Estimates for ideal, clean interfaces

According to ML-predicted r2SCAN+rVV10, Cmce Ga(111) on Immm Rb2PtS2(011) (remark: this method failed a lab check: work of separation) has a work of separation W_sep of 0.59 J m⁻². According to ML-predicted r2SCAN+rVV10, SrMoO4 (101) with a Fe3Al2Si4 (010) overlayer (remark: this method failed a lab check: work of separation) has a work of separation W_sep of 1.08 J m⁻². At the ML-predicted r2SCAN+rVV10 level, Pm-3m ZrIr3(100) on Pm-3n Mo3Ge(100) shows a work of separation W_sep of 5.31 J m⁻². According to ML-predicted r2SCAN+rVV10, TiO2 (100) (rutile structure) with a Ce (111) overlayer (remark: this method failed a lab check: a work of adhesion's change between two substrates) has a work of separation W_sep of 2.3 J m⁻². According to ML-predicted r2SCAN+rVV10, NdTe (100) with a Zr3Al3C5 (0001) overlayer has a work of separation W_sep of 1.28 J m⁻². According to ML-predicted r2SCAN+rVV10, SnS2 (0001) with a Cr5B3 (112) overlayer (remark: this method failed a lab check: work of separation) has a work of separation W_sep of 3.64 J m⁻². According to ML-predicted r2SCAN+rVV10, Nb3Au (100) with a NbGe2 (10-10) overlayer has a work of separation W_sep of 4.23 J m⁻². At the ML-predicted r2SCAN+rVV10 level, PdHg (101) with a TmTl (110) overlayer shows a work of separation W_sep of 2.24 J m⁻². According to ML-predicted r2SCAN+rVV10, Fm-3m TiN(100) on Fd-3m HfW2(100) has a work of separation W_sep of 2.69 J m⁻². At the ML-predicted r2SCAN+rVV10 level, Pnma HfSi(001) on I4/mcm Mo2B(101) shows a work of separation W_sep of 3.76 J m⁻². At the ML-predicted r2SCAN+rVV10 level, body-centered cubic W (100) with a Ti2Se (100) overlayer shows a work of separation W_sep of 4.45 J m⁻². According to ML-predicted r2SCAN+rVV10, LaPt2 (111) with a Pt3Ge (211) overlayer has a work of separation W_sep of 3.92 J m⁻².